Estimates, from a fitted model

Columns: ML-estimated band gap [electron volts]; ML-estimated Debye temperature Θ_D [kelvin]; ML-estimated high-frequency dielectric constant; ML-estimated melting temperature [K]; ML-estimated thermal conductivity [W/(m K)]
HOBr | 2.98, 167, 3.39, 270, 1.6
CaEr2O4 | 5.50, 409, 3.82, 2400, 2.3
WSe2O9 | 3.72, 259, 3.63, 600, 2.8
Li2BaSi0.7Ge0.3 | 0.60, 273, 12.8, 1100, 1.2
BaZrS0.24Se2.76 | 1.26, 229, 8.6, 1700, 0.77
KZrAuS3 | 1.83, 198, 6.9, 1200, 1.1
KSbP2 | 1.44, 216, 7.9, 800, 1.9
TbSr1.2Ba0.8O5 | 4.07, 352, 3.67, 2000, 1.4